Co$_6$InAs$_4$ (P$\bar{6}$m2) by ML-r2SCAN -> plasma frequency 1.85 eV
RbAsO$_2$ (Cc) by ML-r2SCAN+rVV10 -> bulk modulus 25.2 GPa